* tetragonal Hf3Y5N8 (space group P4/mmm, No. 123): ML-DFT-r2SCAN bulk modulus 207 GPa
* tetragonal AlRhSc (space group I4mm, No. 107): ML-DFT-r2SCAN bulk modulus 127 GPa
* monoclinic Sc2Cu2Ge4O13 (space group P21/m, No. 11): ML-DFT-r2SCAN bulk modulus 90 GPa
* monoclinic AgYSe2 (space group P2/m, No. 10): ML-DFT-r2SCAN bulk modulus 52 GPa
* orthorhombic InNi2Te (space group Pbcm, No. 57): ML-DFT-r2SCAN bulk modulus 101 GPa
* trigonal Mn2OCl2 (space group P32, No. 145): ML-DFT-r2SCAN bulk modulus 36.8 GPa
* triclinic RuSb16Sn16Te47 (space group P1, No. 1): ML-r²SCAN+rVV10 bulk modulus 27.6 GPa
* monoclinic Ga7ScO12 (space group C2/c, No. 15): ML-DFT-r2SCAN bulk modulus 180 GPa